# Neural-network predictions for known or invented materials

With ML-HSE06 on a learned potential's paths, we obtain for vacancy-mediated oxygen self-diffusion in TlAlO₃ (thallium aluminum oxide) (R32, rhombohedral) (ion charge: -2, path: the easiest) a migration energy barrier of 0.84 eV.
With ML-r2SCAN on a learned potential's paths, we obtain for vacancy-mediated oxygen self-diffusion in AgC₅O₃NH₄S (P2₁/m, monoclinic) (ion charge: -2, path: the easiest) a migration energy barrier of 0.83 eV.
With ML-HSE06 on a learned potential's paths, we obtain for interstitial tin (Snᵢ) diffusion in intermetallic Ca₂Sn (Fm3̄m, cubic) (path: the easiest) a migration energy barrier of 0.94 eV.
Calculations on H migration by the vacancy mechanism in NaB4N4H (P21/c) (charge: 2, path: the easiest) with ML-HSE06 on a learned potential's paths yield a migration energy barrier of 1.03 eV.
Calculations on vacancy-mediated magnesium self-diffusion in Mg₂SiS₃ (Cc, monoclinic) (ion charge: 1, path: the easiest) with ML-r2SCAN on a learned potential's paths yield a migration energy barrier of 0.64 eV.
Calculations on F migration by the vacancy mechanism in KGa(PO4)F (Pna21) (charge: -1, path: the easiest) with ML-HSE06 on a learned potential's paths yield a migration energy barrier of 0.73 eV.
With ML-r2SCAN on a learned potential's paths, we obtain for interstitial silicon (Siᵢ) diffusion in Ga₂Si₃ (gallium silicide) (P3̄m1, trigonal) (path: the easiest) a migration energy barrier of 0.47 eV.
Calculations on O migration by the vacancy mechanism in Gd3Sc5O12 (Ia-3d) (charge: -2, path: the easiest) with ML-r2SCAN on a learned potential's paths yield a migration energy barrier of 0.48 eV.
Calculations on interstitial cadmium (Cdᵢ) diffusion in Cs₃Rb₆CdGeAs₅ (Fmm2, orthorhombic) (ion charge: 2, path: the easiest) with ML-r2SCAN on a learned potential's paths yield a migration energy barrier of 0.43 eV.
With ML-r2SCAN on a learned potential's paths, we obtain for Al migration by the vacancy mechanism in Mg4Al11 (P-1) (path: the easiest) a migration energy barrier of 0.57 eV.
Calculations on Mg migration by the interstitial mechanism in MgSiO3 (C2/c) (charge: 2, path: the easiest) with ML-HSE06 on a learned potential's paths yield a migration energy barrier of 1.09 eV.
Calculations on vacancy-mediated lanthanum self-diffusion in La₂H₂TeS (P3̄m1, trigonal) (ion charge: 2, path: the easiest) with ML-r2SCAN+rVV10 on a learned potential's paths yield a migration energy barrier of 2.21 eV.
Calculations on vacancy-mediated mercury self-diffusion in HgZn₃Si₄As₈ (P222₁, orthorhombic) (ion charge: 1, path: the easiest) with ML-r2SCAN+rVV10 on a learned potential's paths yield a migration energy barrier of 1.27 eV.
Calculations on Hg migration by the interstitial mechanism in Ni3HgCd2 (I41/amd) (path: the easiest) with ML-r2SCAN on a learned potential's paths yield a migration energy barrier of 0.27 eV.
With ML-r2SCAN+rVV10 on a learned potential's paths, we obtain for interstitial silver (Agᵢ) diffusion in Ag₂HgSnTe₄ (silver mercury tin telluride) (I4̄2m, tetragonal) (path: the easiest) a migration energy barrier of 0.23 eV.
With ML-HSE06 on a learned potential's paths, we obtain for vacancy-mediated palladium self-diffusion in Pd₃As₂Se₈ (P3̄m1, trigonal) (ion charge: 2, path: the easiest) a migration energy barrier of 1.39 eV.